Estimates for ideal, clean interfaces

Within ML-r2SCAN+rVV10, Ba(110) on LiNbO3(11−20) (lithium niobate structure) (remark: this method failed a lab check: a work of adhesion's change between two substrates) is found to have a work of separation W$_{sep}$ of 1.48 J/m2. a trigonal Ta$_{2}$C(10$\bar{1}$0)/tetragonal TiAl$_{3}$(001) junction was studied in ML-r2SCAN+rVV10, where its work of separation W$_{sep}$ equals 5.28 J/m2. a tetragonal Ba$_{3}$SiO$_{5}$(110)/orthorhombic MgGeN$_{2}$(010) junction was studied in ML-r2SCAN+rVV10, where its work of separation W$_{sep}$ equals 1.66 J/m2. Within ML-r2SCAN+rVV10, a trigonal MgBe$_{2}$N$_{2}$(0001)/tetragonal PtS(110) junction is found to have a work of separation W$_{sep}$ of 0.88 J/m2. a cubic V$_{3}$Sb(110)/cubic SrPd$_{2}$(110) junction was studied in ML-r2SCAN+rVV10, where its work of separation W$_{sep}$ equals 3.64 J/m2. Within ML-r2SCAN+rVV10, a body-centered tetragonal Pa(101)/2H delafossite AgAlO$_{2}$(11$\bar{2}$0) junction (remark: this method failed a lab check: work of separation) is found to have a work of separation W$_{sep}$ of 3.6 J/m2. a cubic NiMnSb(111)/monoclinic Nb$_{6}$C$_{5}$(110) junction was studied in ML-r2SCAN+rVV10, where its work of separation W$_{sep}$ equals 3.8 J/m2. Within ML-r2SCAN+rVV10, R-3m AgScO2(11-20) on P42/mnm ZnF2(101) is found to have a work of separation W$_{sep}$ of 1.22 J/m2. Within ML-r2SCAN+rVV10, an orthorhombic perovskite NaMgF$_{3}$(010)/monoclinic ZrS$_{3}$(001) junction is found to have a work of separation W$_{sep}$ of 0.26 J/m2. Fm-3m Cu(110) on Fm-3m SrO(100) was studied in ML-r2SCAN+rVV10 (remark: this method failed a lab check: work of separation), where its work of separation W$_{sep}$ equals 1.42 J/m2. Within ML-r2SCAN+rVV10, a body-centered cubic Nb(111)/rhombohedral RbTbSe$_{2}$(10$\bar{1}$1) junction (remark: this method failed a lab check: work of separation) is found to have a work of separation W$_{sep}$ of 1.31 J/m2. a B1 LaBi(100)/hexagonal V$_{2}$AlC(0001) junction was studied in ML-r2SCAN+rVV10, where its work of separation W$_{sep}$ equals 2.3 J/m2. Within ML-r2SCAN+rVV10, a hexagonal Mg(10$\bar{1}$0)/A15 W(110) junction is found to have a work of separation W$_{sep}$ of 2.86 J/m2. Within ML-r2SCAN+rVV10, a hexagonal Zr(10$\bar{1}$1)/monoclinic Ni$_{3}$Sn$_{4}$(001) junction is found to have a work of separation W$_{sep}$ of 3.36 J/m2. Within ML-r2SCAN+rVV10, a zircon-type NbBO$_{4}$(110)/monoclinic ZnSiO$_{3}$(100) junction is found to have a work of separation W$_{sep}$ of 0.77 J/m2. Within ML-r2SCAN+rVV10, a monoclinic Ba$_{2}$Bi$_{2}$O$_{5}$(10$\bar{1}$)/rhombohedral Ge$_{4}$As$_{2}$Te$_{7}$(0001) junction is found to have a work of separation W$_{sep}$ of 0.33 J/m2. Within ML-r2SCAN+rVV10, a tetragonal Ti$_{2}$N(111)/tetragonal CsAgO(110) junction (remark: this method failed a lab check: work of separation) is found to have a work of separation W$_{sep}$ of 2.57 J/m2. Within ML-r2SCAN+rVV10, Hf(0001) on a wurtzite-type AlN(10$\bar{1}$0) substrate (remark: this method failed its lab check) is found to have a work of separation W$_{sep}$ of 2.84 J/m2. P63/mmc InSe(0001) on P42/mnm TiO2(101) was studied in ML-r2SCAN+rVV10, where its work of separation W$_{sep}$ equals 0.26 J/m2. Within ML-r2SCAN+rVV10, a hexagonal AlN(0001)A/cubic Cs$_{2}$GeF$_{6}$(111) junction is found to have a work of separation W$_{sep}$ of 1.03 J/m2. Within ML-r2SCAN+rVV10, a hexagonal HfB$_{2}$(10$\bar{1}$1)/cubic TaN(100) junction is found to have a work of separation W$_{sep}$ of 3.15 J/m2. a B2 LiTl(110)/hexagonal InGaO$_{3}$(0001) junction was studied in ML-r2SCAN+rVV10 (remark: this method failed a lab check: work of separation), where its work of separation W$_{sep}$ equals 1.58 J/m2. a tetragonal TiGa$_{3}$(101)/orthorhombic Cu$_{3}$Ge(100) junction was studied in ML-r2SCAN+rVV10, where its work of separation W$_{sep}$ equals 2.55 J/m2. Within ML-r2SCAN+rVV10, an orthorhombic RuP$_{2}$(101)/tetragonal InGaAs$_{2}$(001) [zincblende (100)] junction is found to have a work of separation W$_{sep}$ of 1.64 J/m2. Within ML-r2SCAN+rVV10, an orthorhombic Y$_{4}$C$_{5}$(010)/scheelite-type CaWO$_{4}$(101) junction (remark: this method failed a lab check: work of separation) is found to have a work of separation W$_{sep}$ of 1.11 J/m2. a hexagonal YB$_{2}$(11$\bar{2}$0)/cubic AgBr(100) junction was studied in ML-r2SCAN+rVV10 (remark: this method failed a lab check: work of separation), where its work of separation W$_{sep}$ equals 1.77 J/m2. Within ML-r2SCAN+rVV10, a face-centered cubic Al(100)/monoclinic TiS$_{3}$(101) junction (remark: this method failed a lab check: work of separation) is found to have a work of separation W$_{sep}$ of 0.81 J/m2. P63/mcm Hf5Ge3(10-10) on Cmc21 Bi2SiO5(110) was studied in ML-r2SCAN+rVV10 (remark: this method failed a lab check: work of separation), where its work of separation W$_{sep}$ equals 3.36 J/m2. a face-centered cubic Rh(111)/B1 NdS(100) junction was studied in ML-r2SCAN+rVV10, where its work of separation W$_{sep}$ equals 2.8 J/m2. Within ML-r2SCAN+rVV10, a cubic Ti$_{2}$C(100)/stannite-type Cu$_{2}$CdSnTe$_{4}$(001) junction (remark: this method failed a lab check: work of separation) is found to have a work of separation W$_{sep}$ of 2.08 J/m2. a L12 ScRh$_{3}$(110)/scheelite-type CaZnF$_{4}$(101) junction was studied in ML-r2SCAN+rVV10 (remark: this method failed a lab check: work of separation), where its work of separation W$_{sep}$ equals 1.87 J/m2. F-43m CuI(110) on P42/mnm MgH2(101) was studied in ML-r2SCAN+rVV10, where its work of separation W$_{sep}$ equals 0.52 J/m2.